compound, symmetry, theory, predicted band gap [eV]
Cs5TiH3WN2O6, #160, ML-r²SCAN, 4.04
AgGeSbSe3, P21/c, ML-vdW-DF-cx, 0.67
MgAg2In2, #59, ML-r²SCAN, 0.00
Y31NbO48, #146, ML-r²SCAN, 0.85
C17H17NO2S, #4, ML-r²SCAN, 3.46
K2LiRuH6, #164, ML-r²SCAN, 0.97
UMn2Si2, #139, ML-r²SCAN, 0.00
Lu3Re2B6C4S, #71, ML-r²SCAN, 0.00
Y4InGa2FePd15, #123, ML-r²SCAN, 0.00
Ba6Zn21CoIr3Pt3, P1, ML-r²SCAN, 0.00
Hf6NiIr, Pm-3, ML-r²SCAN, 0.00
CoIr3Au3, R-3m, ML-r²SCAN, 0.00